# Learned estimates of DFT results for real and hypothetical materials (not simulated directly)

ML-r2SCAN meta-GGA predicts that Mo0.61Ti0.13P0.13Nb0.13 metallic glass (remark: a learned potential made the glass; the modulus is about 15% above a fully relaxed glass's) has a Young's modulus of 166 GPa.
ML-r2SCAN meta-GGA predicts that Fe0.54B0.17Hf0.16Co0.13 metallic glass (remark: a learned potential made the glass; the modulus is about 15% above a fully relaxed glass's) has a Young's modulus of 152 GPa.
ML-r2SCAN+rVV10 predicts that a-Al0.61Si0.26Hf0.13O1.7 (remark: a learned potential made the glass) has a Young's modulus of 125 GPa.
ML-r2SCAN+rVV10 gives amorphous Te31Al40S29 (remark: a learned potential made the glass) a Young's modulus of 35.7 GPa.
ML-r2SCAN+rVV10 gives amorphous silicon strontium boron oxynitride (Si0.63Sr0.21B0.16O1.244N0.311) (remark: a learned potential made the glass) a Young's modulus of 72 GPa.
ML-r2SCAN+rVV10 predicts that a-Hf0.53Si0.39Ta0.08O2.04 (remark: a learned potential made the glass) has a Young's modulus of 99 GPa.
ML-r2SCAN meta-GGA predicts that Fe0.37Co0.35Si0.15Nb0.13 metallic glass (remark: a learned potential made the glass; the modulus is about 15% above a fully relaxed glass's) has a Young's modulus of 162 GPa.
ML-r2SCAN+rVV10 predicts that amorphous In57Ge24Hf11Ag8 oxide (remark: a learned potential made the glass) has a Young's modulus of 99 GPa.